1L-InSe contacted by Ir(111) | ML-r2SCAN+rVV10 | W$_{ad}$ (unrelaxed) 0.91 J/m^2
monolayer PtTe2 on Ni(100) | ML-r2SCAN+rVV10 | W$_{ad}$ (unrelaxed) 1.89 J/m^2
1L-ZrNCl contacted by VN(100) | ML-r2SCAN+rVV10 | W$_{ad}$ (unrelaxed) 0.54 J/m^2
1L-Bi$_{2}$Te$_{3}$ contacted by IrO$_{2}$(110) | ML-r2SCAN+rVV10 | W$_{ad}$ (unrelaxed) 1.39 J/m^2